The numbers that follow are not calculations or measurements: all are machine-learned estimates of what the specified method would give. Some random noise has been added.

The relaxed adhesion energy (work per area to split the interface, minimized over which surface keeps the impurity) that estimated r²SCAN+rVV10 assigns to Li (110) deposited over F impurities at 5.6e14 cm⁻² on AlN (11-20) (remark: this method failed its lab check) is about 2.0 J/m^2.
Based on estimated HSE, the pair binding energy for neutral defects (> 0 is attractive) for a complex of a S interstitial defect and an O self-interstitial in α-SnO is estimated at 0.1 eV.
The entry for the Te-Ag pair (Te_S–Ag_Zn) in zinc-blende ZnS records the estimated HSE binding energy (positive if they attract) (between neutral defects) as 0.5 eV.
Using estimated r²SCAN+rVV10, we find that the interfacial work of separation (both surfaces relaxed, impurity retained by the one that binds it more strongly) for the Pt<sub>3</sub>Sn (111)/V-terminated VB<sub>2</sub> (0001) interface with 9.0e14 N atoms per square centimetre (remark: this method has passed no lab check, and failed one on pairs that react) is about 2.2 J/m^2.
Next is a dopant-vacancy complex of composition PGe3V in silicon, where estimated HSE puts the total neutral-cluster binding energy at 3.0 eV.
We report the estimated r²SCAN dopant segregation energy for the Zn-on-Si substitution located at the SiGe (001)/Y<sub>2</sub>In (relaxed from COD 1539401) boundary (remark: an idealized interface) as -1.6 eV.
If you need the relaxed work of separation (impurity left on the energetically preferred surface) for Au (001) deposited over Ti at an areal density of 4.6 nm^-2 on PtCoO<sub>2</sub> (01-12) (remark: this method has passed no lab check, and failed one on pairs that react), estimated r²SCAN+rVV10 gives 3.3 J/m^2.
Estimated r²SCAN puts the bulk-to-interface transfer energy (dopant energy at the best interface site minus that in the semiconductor) for one Se atom in place of a host Si atom at an interface site in the Sr<sub>5</sub>Ge<sub>3</sub>/Si (110) stack (remark: an idealized interface) at -2.9 eV.
We report the estimated r²SCAN dopant segregation energy (positive if the dopant prefers the semiconductor interior to every interface site) for an interstitial Pd atom at the boundary between Si (111) and a film of Ir (remark: an idealized interface) as about -1.8 eV.
Estimated r²SCAN puts the interfacial work of separation for a film of CuPd (110) on bixbyite-structured In<sub>2</sub>O<sub>3</sub> (110) with an amount of Mn equivalent to 2/3 ML at the interface (remark: not checked against measurements) at 2.71 J/m^2.
Turning to substitutional Se on the Si site at the LaGe (relaxed from COD 7222537)/Si (110) interface (remark: an idealized interface), the estimated r²SCAN interfacial dopant segregation energy amounts to about -2.8 eV.
In the estimated r²SCAN+rVV10 description of the interface between NiAl (110) and Ta<sub>2</sub>C (01-12) containing N at a dose of 1.0e15 cm^-2 (remark: this method has passed no lab check, and failed one on pairs that react), the separation energy per unit area (after relaxation, impurity kept on the side that minimizes the energy) is 3.0 J/m^2.
In this work, the pairing energy (isolated defects minus complex) for neutral defects for the boron-gold pair (B_{Ge}–Auᵢ) in diamond-cubic germanium at the estimated HSE level is about 0.6 eV.
With exchange and correlation described by estimated r²SCAN+rVV10, the relaxed separation energy per unit area for Au (111) deposited over an amount of B equivalent to 0.55 ML on CoSi (110) (remark: this method has passed no lab check, and failed one on pairs that react) is about 2.07 J/m^2.
